Machine-learning estimates for real and hypothetical materials (not simulated directly)

Calculations on monolayer WSi2N4 on Mo(100) with ML-r²SCAN+rVV10 with HSE06 band edges (remark: this method failed a lab check) yield an n-type Schottky barrier of 0.28 eV. Calculations on monolayer BiOCl in contact with Bi(0001) with ML-r²SCAN+rVV10 with HSE06 band edges (remark: this method failed a lab check) yield an n-type Schottky barrier of -0.16 eV. With ML-r²SCAN+rVV10 with HSE06 band edges, we obtain for monolayer MoSSe (S side down) in contact with Cd(0001) (remark: this method failed a lab check) an n-type Schottky barrier of 0.17 eV. Calculations on monolayer TiS3 in contact with AuAl2(111) with ML-r²SCAN+rVV10 with HSE06 band edges (remark: this method failed a lab check) yield an n-type Schottky barrier of 0.13 eV. Calculations on monolayer GaSe on Os(10-10) with ML-r²SCAN+rVV10 with HSE06 band edges (remark: this method failed a lab check) yield an n-type Schottky barrier of 0.99 eV. Calculations on monolayer MoSSe (Se side down) in contact with RhTe2 with ML-r²SCAN+rVV10 with HSE06 band edges (remark: this method failed a lab check) yield an n-type Schottky barrier of 1.19 eV. Calculations on monolayer GeS on Pt(111) with ML-r²SCAN+rVV10 with HSE06 band edges (remark: this method failed a lab check) yield an n-type Schottky barrier of 1.17 eV. Calculations on monolayer PdSe2 on Re(0001) with ML-r²SCAN+rVV10 with HSE06 band edges (remark: this method failed a lab check) yield an n-type Schottky barrier of 1.14 eV. Calculations on monolayer ZrS3 in contact with 1T-TaS2 with ML-r²SCAN+rVV10 with HSE06 band edges (remark: this method failed a lab check) yield an n-type Schottky barrier of 0.64 eV. With ML-r²SCAN+rVV10 with HSE06 band edges, we obtain for monolayer PtSe2 in contact with Sc(0001) (remark: this method failed a lab check) an n-type Schottky barrier of 1.38 eV. Calculations on monolayer arsenene on Sn(101) with ML-r²SCAN+rVV10 with HSE06 band edges (remark: this method failed a lab check) yield an n-type Schottky barrier of 0.70 eV. Calculations on monolayer WS2 in contact with Nb(110) with ML-r²SCAN+rVV10 with HSE06 band edges (remark: this method failed a lab check) yield an n-type Schottky barrier of 0.78 eV. With ML-r²SCAN+rVV10 with HSE06 band edges, we obtain for monolayer GeS on In(101) (remark: this method failed a lab check) an n-type Schottky barrier of 0.81 eV. With ML-r²SCAN+rVV10 with HSE06 band edges, we obtain for monolayer BiOI in contact with AuAl2(111) (remark: this method failed a lab check) an n-type Schottky barrier of -0.55 eV. With ML-r²SCAN+rVV10 with HSE06 band edges, we obtain for monolayer PtTe2 in contact with Sb(01-12) (remark: this method failed a lab check) an n-type Schottky barrier of 0.56 eV. With ML-r²SCAN+rVV10 with HSE06 band edges, we obtain for monolayer BiOBr on CoSi2(111) (remark: this method failed a lab check) an n-type Schottky barrier of 0.07 eV.